Approximate values: calculated results with some random noise added.

For the E(1-/2-) - E_VBM for the B_Si-Ti_Hf associate in hafnium silicate (HfSiO4) (I41/amd, tetragonal), the approximate DFT (r2SCAN) value is 3.66 eV.
Next is the Nb_Zr-Va_O associate in monoclinic zirconia, where approximate PBE0 puts the E(1-/2-) - E_VBM at about 5.3 eV.
The value we adopt for the approximate hybrid DFT (HSE06) E(1+/0) - E_VBM of the Ge_Si-Mg_Si associate in beta-silicon nitride (remark: the host may rearrange around Ge_Si–Mg_Si(+1)) is -0.31 eV.
The E(2-/4-) - E_VBM that approximate hybrid DFT (HSE06) assigns to the P_Si-P_Si associate in sinoite (disilicon dinitride oxide) (remark: some electrons of P_Si–P_Si(-4) may be the host's own; P_Si–P_Si(-4) may not be converged) is about 5.91 eV.
System: a F_i center in calcium fluoride (CaF2) (Fm-3m, cubic); functional: approximate PBE0; E(0/1-) - E_VBM: 2.31 eV.
In the approximate DFT (r2SCAN) description of the Na_Ca-Va_F associate in fluorite calcium fluoride, the E(0/1-) - E_VBM is 7.18 eV.
Approximate hybrid DFT (HSE06) | the N_O-Si_Ga associate in beta-gallium oxide (remark: N_O–Si_Ga(+5) is lower with its parts further apart; N_O–Si_Ga(+5) has rearranged away from the named sites; the host may rearrange around N_O–Si_Ga(+5); N_O–Si_Ga(+5) may not be converged) | E(5+/2+) - E_VBM | 1.0 eV
Entry for Ge on C's site next to Mg on C's site in C (Fd-3m): approximate hybrid DFT (HSE06) E(1+/0) - E_VBM = about 0.47 eV.
Q: What is the approximate hybrid DFT (HSE06) E(2+/1+) - E_VBM for the Nb_Sn-Sb_Sn associate in tetragonal rutile tin dioxide? A: 2.45 eV.
Approximate DFT (r2SCAN) | the Y_La-Va_O associate in hexagonal lanthanum oxide (P-3m1, trigonal) | E(1+/0) - E_VBM | about 3.62 eV
Q: What is the approximate PBE0 E(1-/2-) - E_VBM for the C_O-W_Hf associate in ordered Hf0.5Zr0.5O2 (Pc, monoclinic, an ordered alloy)? A: 5.41 eV.
The approximate hybrid DFT (HSE06) functional places the E(1-/2-) - E_VBM for the Va_Al-Va_O associate in rhombohedral lanthanum aluminate at 4.37 eV.
In the approximate hybrid DFT (HSE06) description of the S_P-Va_In associate in indium phosphide (InP) (remark: S_P–v_In(+4) can rearrange into a lower defect; the host may rearrange around S_P–v_In(+4); S_P–v_In(+1) can rearrange into a lower defect; S_P–v_In can rearrange into a lower defect; at or just beyond a band edge in HSE06), the E(4+/1+) - E_VBM is -0.09 eV.
Applied to Ga on Hf's site in HfZrO4 (Pc, an ordered alloy) (remark: the host may rearrange around Ga_Hf(+1)), approximate DFT (r2SCAN) gives the E(1+/0) - E_VBM as -0.1 eV.
For reference, the approximate PBE0 E(0/1-) - E_VBM for the O_F-Va_F associate in fluorite calcium fluoride is 8.69 eV.
We report the approximate DFT (r2SCAN) E(2+/1+) - E_VBM for the Bi_Si-Bi_Si associate in silicon (Si) as 0.5 eV.
For reference, the approximate hybrid DFT (HSE06) E(1+/1-) - E_VBM for the As_Si-Zr_Si associate in α-quartz silica (P3221, trigonal) (remark: the host may rearrange around As_Si–Zr_Si(-1)) is about 4.20 eV.
Next is an Al_Si center in zircon-type hafnium silicate, where approximate hybrid DFT (HSE06) puts the E(0/1-) - E_VBM at 0.80 eV.
